According to ML-DD-RSH-CAM, Sn on In's site in In2AlN3 (space group Cmc21) (remark: further charges may be stable) has a transition level above valence band (+1/0) of 2.30 eV. According to ML-RPBE, PtAg8 (0001) (space group P-3m1, trigonal) has an adsorption energy of OH by RPBE of 0.82 eV. According to ML-r²SCAN, YMoN3 (10-10) (space group R3c, rhombohedral) has a surface energy of 1.40 J/m². At the ML-r2SCAN+rVV10 level, amorphous Cu66Nb34 oxynitride with 5% N (remark: a learned potential made the glass) shows a Young's modulus of 73 GPa. At the ML-r²SCAN level, Ti2Th3Mo4 (space group I4/mmm, tetragonal) shows a shear modulus of 30.2 GPa. According to ML-r²SCAN, Mg2Ni6Sb2P2Pd3 (space group P6_3/mmc, hexagonal) has a plasma frequency of 3.65 eV. At the ML-r²SCAN level, a-SiO2/a-HfO2 (oxide layer: 75% Cs + 25% Mg) (remark: a learned potential made the glass; this method failed a lab check; the HfO2 is largely crystalline) shows a threshold shift of -1.871 V. At the ML-r²SCAN level, Si–Al–Y–O glass (17.2 at.% Si, 12.1 at.% Al, 7.3 at.% Y and 63.4 at.% O) (remark: a learned potential made the glass) shows an estimated gap with tail states of 4.60 eV. At the ML-HSE level, HfAu2F12 (space group C2, monoclinic) shows an electronic permittivity of 2.76. According to ML-r2SCAN+rVV10 with HSE06 band edges, Te on P's site in Ba3SnP3 (space group P21/c) (in the growth that favours it most) (remark: further charges may be stable) has a formation energy with Fermi level in mid gap of 1.26 eV. At the ML-r²SCAN level, CuNb2Xe5F22 (space group Fmmm) shows an electron effective mass of 15.5 electron masses. According to ML-r²SCAN, the (100) surface of Nb5Si4 (space group Pnma) has a work function of 4.06 eV. At the ML-HSE level, BaSrCaIn6O12 (space group P-6, hexagonal) shows an estimated band gap of 3.55 eV. At the ML-r²SCAN level, ZrTaMo4 (10-12) (space group P6/mmm, hexagonal) shows a surface energy of 2.91 J/m². According to ML-DD-RSH-CAM, Zn on Ti's site in PbTiO3 (space group P4mm) (remark: further charges may be stable) has a transition level above valence band (+1/0) of 0.22 eV. At the ML-r²SCAN level, a neutral vacancy on the O sublattice (VO) in BiCu3O4 (space group Pm-3n, cubic) (oxygen-rich environment) shows a formation energy of 2.30 eV.